Surrogate-model predictions

ML-predicted r2SCAN predicts that Ge(i) in charge state 0 in Sc2O3 [Ia-3] (bixbyite) has a kinetic barrier to long-range diffusion of 1.06 eV.
ML-predicted HSE06 predicts that one O atom in an interstitial position in the first coordination shell of La at a site normally held by Be in wurtzite BeO (remark: shallow levels aren't counted) has a distance of the +2/+1 level below the conduction band of 9.05 eV.